Estimates, from a fitted model

# ML-estimated hardness [gigapascals]; ML-estimated enthalpy of formation ΔH_f [eV per atom]; ML-estimated linear thermal expansion coefficient [10⁻⁶/K]
BiAg₃S₃: 1.0, -0.21, 16
V₆.₃Ta₀.₇S₈: 5.2, -1.15, 13
Ti₀.₆₃Al₀.₃₇N: 21, -1.69, 9
P1.18B1.82: 24, -0.43, 4.8
In₃AgP₂Se₂: 2.4, -0.40, 5.3
Cs₂Ga₂.₉₄Ge₀.₀₆S₆ (space group C2/c): 1.7, -1.19, 20
Pr₂Be₃Si₆O₁₈: 11, -3.32, 4.5
Al13N2: 4.4, -0.21, 14
P₃RuSe₉ (space group P1̄): 1.9, -0.20, 16
Cs0.2F3H3.8NOTi: 1.8, -1.94, 22
Nb₃Pd₀.₀₂Au₀.₉₈: 5.8, -0.10, 8
V2N: 13, -0.95, 7.7
CoAsTe: 8, -0.31, 10
Tb3FeO6: 9, -3.34, 8
Ta₆Li: 4.4, 0.04, 7.1
Te₀.₀₃Mo₀.₉₇: 2.9, 0.01, 5.7
Al₂Ca₅Ge₂N₈: 10, -1.13, 9
Sn₄S₅: 1.0, -0.50, 15
InLi₃S₃: 1.9, -1.27, 16
RuSnCoTi: 8, -0.50, 10
Ni₃Ta₇: 11, -0.18, 8.0
Er₃Y₂Ge₃: 4.2, -0.94, 12
AgLuSrS₃: 2.3, -1.81, 14
Tl₃AsTe₃: 0.58, -0.22, 24
ZrTe6: 1.5, -0.45, 14
EuS6: 1.5, -0.76, 19
CaHf2: 1.9, 0.00, 11
Ru3Ge: 6.8, -0.09, 9
Zr₀.₇₆W₀.₂₄C: 26, -0.85, 7.1
ZrTiLa (space group Im3̄m): 1.7, 0.00, 7.8
Dy5Al12Fe4Si6Ag5: 6.4, -0.44, 12
HfNbTaTiMoC5: 27, -0.76, 7.1